{"formula": "ZrScAg₆", "sg": "Pmma", "xc": "ML-r2SCAN", "lowest plasmon energy ħω_pl [eV]": 10.2}